Output of a DFT surrogate (not simulated directly).

non-crystalline Si30.8B7.2O40.9N21.1 was studied in ML-r²SCAN+rVV10 (remark: a learned potential made the glass), where its Young's modulus equals 107 GPa.